Output of a DFT surrogate for materials that may not exist (not simulated directly):

When KBr·2H2O (#14) is calculated with ML-r²SCAN and r²SCAN+rVV10, the static dielectric constant is 5.15. When CaScAgS2Se (Cmcm) is calculated with ML-r²SCAN and r²SCAN+rVV10, the electronic permittivity is 7.41. When Ti2SiO6 (012) (#1) (from the bulk band edges) is calculated with ML-DFT (r2SCAN), the ionization potential is 8.23 eV. When TlRuCu2F8 (#97) is calculated with ML-hybrid DFT (HSE06), the predicted band gap is 0.50 eV. When Ti(0001) on La2SiO5(−101) (X1 oxyorthosilicate structure) is calculated with ML-r²SCAN+rVV10 with HSE06 band edges, the electron barrier is 1.67 eV. When the Pt3In/AlGaSb2(001) contact is calculated with ML-DFT (r2SCAN), the interface energy is -0.54 J/m². When amorphous N63B37 (mass density 2.086 g cm⁻³) is calculated with ML-r²SCAN+rVV10 (remark: a learned potential made the glass), the formation energy is -0.90 eV/atom. When ScNiGa2 on GaN(0001) is calculated with ML-DFT (r2SCAN), the interface energy is 0.52 J/m². We ran ML-r²SCAN+rVV10 with HSE06 band edges on Fm-3m SrO(100) on I4/mmm Na4OI2(001) and found that its valence offset (film less substrate) is 0.23 eV. We ran ML-DFT (r2SCAN) on LaPtAl11 (#12) and found that its bulk modulus is 95 GPa. When BaCaMgO3 (#63) is calculated with ML-DFT (r2SCAN) (remark: without LO-TO splitting), the highest zone-center phonon frequency is 621 cm⁻¹. When amorphous SiO2/HfO2 with an oxide layer of 75% La and 25% P is calculated with ML-DFT (r2SCAN) (remark: a learned potential made the glass; this method failed a lab check; the HfO2 is largely crystalline), the threshold shift is -0.558 V. When amorphous Si51K30P19 oxide is calculated with ML-r²SCAN with HSE06's shift (remark: a learned potential made the glass; this method failed a lab check), the predicted Tauc gap is 6.63 eV. We ran ML-HSE06+SOC on Al0.3125Ga0.6875Sb/CdS on In0.8125Ga0.1875As(001) (remark: this method failed a lab check) and found that its hole barrier from the first layer into the second is 1.89 eV. We ran ML-r²SCAN on a learned potential's paths on Sc_i migration in Sc3WB7 (#63) (path: the easiest) and found that its migration barrier is 0.99 eV. When Cd5Ni(OH)S5Cl (Pm) is calculated with ML-HSE06+D3, the predicted band gap is 1.69 eV.